Calculated results with some random noise added

Si on the Hf sublattice and one Y atom in place of a host Hf atom side by side in ferroelectric orthorhombic HfO2 was studied in approximate HSE06 (remark: the host may rearrange around Si_Hf–Y_Hf(+1)), where its binding energy for Si_Hf(+1) + Y_Hf(0) → Si_Hf–Y_Hf(+1) equals 0.56 eV. Mg on Zr's site next to Y on Zr's site in monoclinic ZrO2 in P21/c was studied in approximate HSE06 (remark: the host may rearrange around Mg_Zr–Y_Zr(+1); the host may rearrange around Mg_Zr(+1)), where its energy released by the reaction Mg_Zr(+1) + Y_Zr(0) → Mg_Zr–Y_Zr(+1) equals 0.6 eV. Within approximate HSE06, Be on Ga's site next to Li on Ga's site in β-Ga2O3 is found to have a E_B (neutral) of 0.41 eV. Within approximate HSE06, P at a site normally held by Si next to the Ti-on-Hf substitution in HfSiO4 in I41/amd (remark: P_Si–Ti_Hf(-5) may not be converged; some electrons of P_Si(-3) may be the host's own) is found to have a binding energy for P_Si(-3) + Ti_Hf(-2) → P_Si–Ti_Hf(-5) of -0.88 eV. Within approximate HSE06, Ti on Al's site next to Zr on Al's site in wurtzite AlN is found to have a binding energy associated with Ti_Al(-1) + Zr_Al(-1) → Ti_Al–Zr_Al(-2) of 0.86 eV. Within approximate HSE06, Ge on Si's site next to a vacancy of Si in silicon (remark: the host may rearrange around Ge_Si–v_Si(-2); the host may rearrange around v_Si(-2)) is found to have a Fermi-level-dependent binding energy at the conduction band's bottom of -0.19 eV. S at an O site beside N in place of one O atom in alpha-quartz SiO2 was studied in approximate HSE06 (remark: the host may rearrange around N_O–S_O(+3); N_O–S_O(+3) may not be converged; S_O(+2) may not be converged; the host may rearrange around S_O(+2)), where its equilibrium binding energy at the valence band's top equals 1.89 eV. Within approximate HSE06, chlorine replacing a carbon atom beside beryllium in place of one silicon atom in 4H-SiC is found to have a binding energy of the complex formed via Be_Si(-2) + Cl_C(+2) → Be_Si–Cl_C(0) of 4.09 eV. Within approximate HSE06, a complex of boron on the silicon site and a missing silicon atom in zinc-blende SiGe in F-43m (an ordered alloy) (remark: B_Si–v_Si(-3) can rearrange into a lower defect; B_Si–v_Si can rearrange into a lower defect; B_Si(-1) can rearrange into a lower defect) is found to have a binding energy (attraction positive) for B_Si(-1) + v_Si(-2) → B_Si–v_Si(-3) of -0.49 eV. Within approximate HSE06, In on Zn's site next to S on O's site in wurtzite ZnO is found to have a binding energy (positive if they attract) (Fermi level at the conduction band's bottom) of 0.4 eV. Within approximate HSE06, a nearest-neighbor pair of a Mn_Ga substitution and B in place of one Ga atom in wurtzite GaN is found to have a binding energy (positive if they attract) (B_Ga(0) + Mn_Ga(+1) → B_Ga–Mn_Ga(+1)) of 0.02 eV. Within approximate HSE06, the C_N-O_N pair in beta-Si3N4 in P63/m is found to have an energy gain upon C_N(-1) + O_N(+1) → C_N–O_N(0) of 0.68 eV. Within approximate HSE06, a nearest-neighbor pair of an As_Ge substitution and Al on the Ge site in Ge-I is found to have a binding energy (positive if they attract) (Al_Ge(-1) + As_Ge(+1) → Al_Ge–As_Ge(0)) of 0.47 eV. The Mg_Ga-S_As pair in zinc-blende GaAs was studied in approximate HSE06, where its binding energy (positive if they attract) (between neutral defects) equals 2.45 eV. Within approximate HSE06, Al occupying one In site next to Mo at a site normally held by In in bixbyite In2O3 is found to have a complex binding energy, Al_In(0) + Mo_In(+2) → Al_In–Mo_In(+2) of -0.12 eV. Within approximate HSE06, Ga in place of one Hf atom next to a Ga_Hf substitution in HfZrO4 in Pc (an ordered alloy) is found to have a complex binding energy with E_F at mid-gap of 0.08 eV. A N_O substitution paired with Si in place of one Ge atom in rutile GeO2 was studied in approximate HSE06, where its fixed-charge binding energy for N_O(-1) + Si_Ge(0) → N_O–Si_Ge(-1) equals 0.2 eV. Within approximate HSE06, one O atom in place of a host S atom directly beside a single C atom replacing S in 2H-WS2 in P63/mmc (remark: C_S–O_S(0) has its parts in two layers) is found to have a complex binding energy for total charge 0 of -0.2 eV. Within approximate HSE06, O on N's site next to interstitial H in h-BN in P63/mmc (remark: O_N–H_i(+2) is lower with its parts further apart) is found to have a pair binding energy at total charge +2 of -3.01 eV. A single Y atom replacing Ti with a single H interstitial as its nearest neighbour in anatase TiO2 was studied in approximate HSE06, where its complex binding energy, Y_Ti(-1) + H_i(+1) → Y_Ti–H_i(0) equals 0.26 eV. A complex of C replacing an Al atom and Zn on the Al site in α-Al2O3 in R-3c was studied in approximate HSE06, where its binding energy of the -1 complex equals -0.06 eV. As on B's site next to a vacancy of B in cubic BAs was studied in approximate HSE06, where its binding energy with the Fermi level at mid-gap equals 2.31 eV. Within approximate HSE06, N on O's site next to interstitial H in rutile SnO2 in P42/mnm (remark: N_O–H_i(+5) may not be converged; the host may rearrange around N_O–H_i(+5); N_O(+4) may not be converged; the host may rearrange around N_O(+4)) is found to have a defect-pair binding energy for N_O(+4) + H_i(+1) → N_O–H_i(+5) of -1.19 eV. Within approximate HSE06, S substituting for C paired with substitutional B on the C site at nearest-neighbour distance in diamond is found to have a pair binding energy (B_C(-1) + S_C(+1) → B_C–S_C(0)) of 1.39 eV. Within approximate HSE06, Ca on Y's site next to Ge on Y's site in cubic Y2O3 in Ia-3 (remark: some electrons of Ca_Y–Ge_Y(-4) may be the host's own; some electrons of Ge_Y(-3) may be the host's own) is found to have a binding energy associated with Ca_Y(-1) + Ge_Y(-3) → Ca_Y–Ge_Y(-4) of -0.94 eV. Within approximate HSE06, one Hf atom in place of a host In atom next to substitutional W on the In site in InGaZnO4 in P2/m (an ordered alloy) is found to have a binding energy (positive if they attract) (Hf_In(+1) + W_In(+2) → Hf_In–W_In(+3)) of -0.34 eV. Within approximate HSE06, the N_Te substitutional defect paired with one Cl atom in place of a host Te atom at nearest-neighbour distance in ZnTe in F-43m (remark: the host may rearrange around Cl_Te–N_Te(-2); the host may rearrange around Cl_Te(-1)) is found to have a pair binding energy at total charge -2 of -0.18 eV.